Surrogate-model predictions

manganese bismuth (10-10) [P63/mmc] deposited on germanium dioxide (110) [P42/mnm] / surrogate r2SCAN+rVV10 (remark: this method failed a lab check: work of separation) / work of interfacial separation 0.88 J m-2
protactinium nitride (111) [Fm-3m] deposited on titanium diboride (10-12) [P6/mmm] / surrogate r2SCAN+rVV10 / work of interfacial separation 3.67 J m-2
zinc selenide (111)A [F-43m] deposited on KDyS2(0001) [R-3m] / surrogate r2SCAN+rVV10 / work of interfacial separation 0.35 J m-2
Ir(001) on MoC(10−11) (tungsten carbide structure) / surrogate r2SCAN+rVV10 (remark: this method has passed no lab check, and failed one on pairs that react) / work of separation (WoS) 5.48 J m-2
Nb3Te(111) [Pm-3n] deposited on uranyl fluoride (0001) [R-3m] / surrogate r2SCAN+rVV10 (remark: this method failed a lab check: work of separation) / work of interfacial separation 1.99 J m-2
indium phosphate (010) [Cmcm] deposited on dicalcium silicate (100) [Pnma] / surrogate r2SCAN+rVV10 / work of interfacial separation 0.84 J m-2
cobalt(II) fluoride (100) [P42/mnm] deposited on boron phosphide (100) [F-43m] / surrogate r2SCAN+rVV10 / work of interfacial separation 1.85 J m-2
titanium diselenide (0001) [P-3m1] deposited on IrGe4(0001) [P3121] / surrogate r2SCAN+rVV10 / work of interfacial separation 1.03 J m-2
niobium(110) [Im-3m] deposited on yttrium phosphide (100) [Fm-3m] / surrogate r2SCAN+rVV10 / work of interfacial separation 2.44 J m-2
Ti5Al2C3(0001) [R-3m] deposited on ScPd3(110) [Pm-3m] / surrogate r2SCAN+rVV10 / work of interfacial separation 4.34 J m-2
indium(110) [I4/mmm] deposited on TiRu(110) [Pm-3m] / surrogate r2SCAN+rVV10 / work of interfacial separation 2.62 J m-2
tantalum disilicide (0001) [P6422] deposited on gold(100) [Fm-3m] / surrogate r2SCAN+rVV10 / work of interfacial separation 3.03 J m-2